Rough figures, taken from calculations and perturbed at random.

Estimated CBO (top layer − the bottom layer) for the 2D heterostructure indium monoselenide/WTeS (approximate r2SCAN+rVV10 with HSE06 band edges): 0.6 eV.
Going by approximate r2SCAN+rVV10 with HSE06 band edges, the CBO (top layer − the bottom layer) for WTeSe on MoSe2 should be about -0.29 eV.
The approximate r2SCAN+rVV10 with HSE06 band edges value of the CBO (top layer − the bottom layer) for MoS2 on MgAl2S4 is about -1.7 eV.
Within approximate r2SCAN+rVV10 with HSE06 band edges, the CBO (top layer − the bottom layer) for the 2D heterostructure HfSeS/tungsten sulfoselenide comes to -0.88 eV.
The CBO (top layer − the bottom layer) for TiNBr on ZnPS3, according to approximate r2SCAN+rVV10 with HSE06 band edges, is -1.7 eV.
System: the 2D heterostructure boron nitride/hafnium diselenide; functional: approximate r2SCAN+rVV10 with HSE06 band edges; CBO (top layer − the bottom layer): 3.04 eV.
